Within ML-HSE, Cu4VO4 (Cmcm) is found to have a predicted band gap of 1.76 eV. Within ML-HSE, Rb2HfMgIn6Se15S4 (P2) is found to have a predicted band gap of 2.05 eV. Within ML-HSE, CeMo7Se8Br8 (P-1) is found to have a predicted band gap of 1.29 eV. H39C32SN2ClO3 (P1) was studied in ML-HSE, where its predicted band gap equals 4.00 eV. MnAl35ON35 (P3m1) was studied in ML-DD-r²SCANH with spin-orbit coupling, where its predicted band gap equals 4.75 eV. Within ML-HSE, Y15ScMo8O48 (Cm) is found to have a predicted band gap of 4.31 eV. Within ML-HSE, UW7Sb16O48 (P1) is found to have a predicted band gap of 2.02 eV. Within ML-HSE, Ga2Ge2SeS (R3m) is found to have a predicted band gap of 1.16 eV. MgV2CuO7 (P-1) was studied in ML-HSE, where its predicted band gap equals 3.63 eV. Within ML-HSE, Sn3CrF7 (Cmmm) is found to have a predicted band gap of 3.00 eV. Fe5I10Cl6F4 (P4/mmm) was studied in ML-HSE, where its predicted band gap equals 0.06 eV. Within ML-GW (G₀W₀@r²SCAN), Si15O8N14 (Pc) is found to have a predicted band gap of 6.08 eV. InNb3O9 (P2_1/c) was studied in ML-GW (G₀W₀@r²SCAN), where its predicted band gap equals 4.41 eV. Rb3Y2ScTe6 (C2/m) was studied in ML-DD-r²SCANH with spin-orbit coupling, where its predicted band gap equals 2.14 eV. Within ML-HSE, SrSc2Sb2O (P6mm) is found to have a predicted band gap of 0.15 eV. Within ML-HSE, Ca3LaTiNbO9 (P2_1/c) is found to have a predicted band gap of 4.46 eV.